PbRbKF₆ [Cc, No. 9]
functional: ML-HSE
estimated E_gap: 5.5 eV

a-Fe–Lu–Ta–Mo (52 at.% Fe, 28 at.% Lu, 17 at.% Ta and 3 at.% Mo)
functional: ML-r²SCAN
remark: a learned potential made the glass
E_form: 0.1 eV per atom

GaLuO [R3̄m, No. 166]
functional: ML-r²SCAN
intraband plasma frequency: 2.9 eV

Co₁₁GaTa₃B₇ [Pbcm, No. 57]
functional: ML-r²SCAN
ΔH_f: -0.4 eV per atom

amorphous Si69Nb12Ge10Ta9 oxide
functional: ML-r²SCAN with HSE06's shift
remark: a learned potential made the glass; this method failed a lab check
estimated Tauc gap energy E_T: 5.0 eV

CsCeSe2 [P63/mmc]
functional: ML-r²SCAN+rVV10
ΔH_f: -2.0 eV per atom

Hf3MoN6 [Ia-3]
functional: ML-r²SCAN
hole effective mass m_p*: 0.8 m₀

InN [F-43m], (110) surface
functional: ML-r²SCAN+rVV10
VBM depth below vacuum: 5.4 eV

GaPtZr [Imm2, No. 44]
functional: ML-r²SCAN
estimated E_gap: 0.0 eV

TaGe2 on GaN(000-1)
functional: ML-r²SCAN
interface energy: 1.9 J/m^2

Pt(110) (Fm3̄m) contact to YScO₃(001) (Pnma)
functional: ML-r²SCAN+rVV10 with HSE06 band edges
remark: this method failed a lab check
Φ_Bn: 4.1 eV

Mg2Al2Co9Pd19 [R-3m]
functional: ML-r²SCAN
estimated E_gap: 0.0 eV

GaAsSb (Sb content 93.75%)/In₀.₃₇₅Ga₀.₆₂₅As₀.₅₆₂₅Sb₀.₄₃₇₅ heterojunction, pseudomorphic on InP(001)
functional: ML-HSE06+SOC
remark: this method failed a lab check
valence band offset ΔE_v (positive if lower in In₀.₃₇₅Ga₀.₆₂₅As₀.₅₆₂₅Sb₀.₄₃₇₅): 0.3 eV

Hf₃LiN₄ [Pm3̄m, No. 221]
functional: ML-r²SCAN
electrical resistivity at 300 K: 16 uOhm cm

La3TeC [Pm-3m]
functional: ML-r²SCAN
bulk modulus B_0: 66 GPa

diamond(110) contacted by Hf₅Si₃
functional: ML-r²SCAN
interface energy: 3.6 J/m^2